{"compound": "amorphous Ge0.31Sb0.23Se0.46", "method": "ML-r²SCAN with HSE06's shift", "remark": "a learned potential made the glass; this method failed a lab check", "estimated Tauc gap energy E_T [eV]": 0.73}
{"compound": "CrTiGeO6", "space_group": "P42nm", "system": "300 K", "method": "ML-r²SCAN+U", "phonon thermal conductivity of the isotopically pure crystal [W/(m K)]": 8.8}
{"compound": "Mg3Zn(O2)Cl6", "space_group": "R-3", "system": "(01-12) slab", "method": "ML-r²SCAN+rVV10", "surface energy σ [J m-2]": 0.35}
{"compound": "HfZn2", "space_group": "P-6m2", "system": "(0001) surface", "method": "ML-r2SCAN meta-GGA", "vacuum work function [eV]": 3.83}
{"compound": "amorphous SiAlBOxNy (Si:Al:B = 61:32:7, O:N = 95:5)", "method": "ML-r2SCAN meta-GGA", "remark": "a learned potential made the glass", "low-frequency dielectric constant": 4.95}
{"compound": "CoSb", "space_group": "P63/mmc", "system": "Co–Sb exchange defect, charge: 0", "method": "ML-r2SCAN meta-GGA", "ΔE for site exchange of a nearby atom pair [eV]": 4.75}
{"compound": "NaFe(SeO3)2", "space_group": "Pca21", "system": "300 K", "method": "ML-r²SCAN+U", "phonon thermal conductivity of the isotopically pure crystal [W/(m K)]": 1.75}
{"compound": "Ba7Mn4O15", "space_group": "P21/c", "method": "ML-r²SCAN+U+rVV10", "K_0 [GPa]": 97}
{"compound": "CrGeMoO6", "space_group": "P-421m", "method": "ML-HSE06 hybrid DFT", "ε_∞": 5.63}
{"compound": "Pt3Sr in contact with amorphous alumina, with 4.5 O/nm² at the interface", "method": "ML-r2SCAN meta-GGA", "remark": "a learned potential made the glass", "rigid work of separation [J m-2]": 2.28}
{"compound": "zinc diphosphide (001) on tungsten diselenide (0001)", "method": "ML-r²SCAN+rVV10 with HSE06 band edges", "VBO (ZnP2 relative to WSe2) [eV]": -0.03}
{"compound": "amorphous Ge0.24As0.26S0.5", "method": "ML-r²SCAN+D3", "remark": "a learned potential made the glass", "formation energy [eV/atom]": -0.14}
{"compound": "perovskite CaSnO3", "system": "(013) slab, from the bulk band edges", "method": "ML-HSE06 hybrid DFT", "IP [eV]": 7.60}
{"compound": "amorphous Fe0.69Mo0.16W0.13Zr0.02", "method": "ML-r2SCAN meta-GGA", "remark": "a learned potential made the glass", "formation energy [eV/atom]": 0.28}
{"compound": "C14H8O3", "space_group": "R3", "system": "(01-15) slab", "method": "ML-r2SCAN meta-GGA", "IP [eV]": 5.67}
{"compound": "chromium(110)/CaZnF4(001) stack", "method": "ML-r²SCAN+rVV10 with HSE06 band edges", "remark": "this method failed a lab check", "electron barrier height [eV]": 1.75}
{"compound": "Fe8RhS8", "space_group": "Fmmm", "method": "ML-r2SCAN meta-GGA", "ħω_p [eV]": 1.06}
{"compound": "gold(100)/ZrCoBi(110) interface", "method": "ML-r²SCAN+rVV10", "remark": "this method failed a lab check", "work per unit area to separate the interface into two free surfaces [J m-2]": 2.57}
{"compound": "Zr3Ti3Mn8Ga8Mo2", "space_group": "P1", "system": "(11-1) slab", "method": "an ML model of the study of adsorption in HSE06+D4 (starting from r²SCAN+rVV10's structures)", "HSE06-D4 E_ad of O [eV]": -2.47}
{"compound": "Bi2SbTe5", "space_group": "R3m", "method": "ML-r2SCAN meta-GGA", "ħω_p [eV]": 2.24}
{"compound": "Sc8Ti9In3O8", "space_group": "C2", "method": "ML-r2SCAN meta-GGA", "K_0 [GPa]": 132}
{"compound": "antimony(0001)/ThH2-structured diplatinum silicide (100)", "method": "ML-r²SCAN+rVV10", "remark": "this method failed a lab check", "reversible work per unit area to separate the interface into two free surfaces [J m-2]": 1.32}
{"compound": "amorphous Si0.35Al0.35W0.3O2.125", "method": "ML-r2SCAN meta-GGA", "remark": "a learned potential made the glass", "low-frequency dielectric constant": 5.99}
{"compound": "MgZn2CdSn4As8", "space_group": "Pnc2", "system": "(111) slab", "method": "ML-r²SCAN+rVV10", "IP [eV]": 5.06}
{"compound": "Rb3BaCd3Au5Se8", "space_group": "Pcca", "system": "300 K", "method": "ML-r²SCAN+rVV10", "phonon thermal conductivity of the isotopically pure crystal [W/(m K)]": 0.38}
{"compound": "Rh(111) on Zr-ended Zr2SnC(0001) (211 MAX structure)", "method": "ML-r²SCAN+rVV10", "remark": "this method failed a lab check", "reversible work per unit area to separate the interface into two free surfaces [J m-2]": 5.62}
{"compound": "AgAuF4", "space_group": "I4/mcm", "system": "Se on F's site", "method": "ML-r²SCAN with HSE06 band edges", "remark": "further charges may be stable", "(0/+1) charge transition level above the VBM [eV]": 0.76}
{"compound": "AuGa on Si(110)", "method": "ML-r²SCAN with HSE06 band edges", "remark": "this method failed a lab check", "electron barrier height [eV]": 0.73}
{"compound": "orthorhombic Bi2WO6", "space_group": "Pca21", "method": "ML-HSE06 hybrid DFT", "ε_∞": 5.29}
{"compound": "Lu2SCl4", "space_group": "C2/c", "system": "(010) surface, from the bulk band edges", "method": "ML-r²SCAN+rVV10", "IP [eV]": 7.49}
{"compound": "Pd2AuGa2", "space_group": "P4/mbm", "method": "ML-r2SCAN meta-GGA", "ħω_p [eV]": 5.68}
{"compound": "Y3BiO6", "space_group": "Pmm2", "method": "ML-r²SCAN+rVV10", "hole eff. mass [mₑ]": 1.33}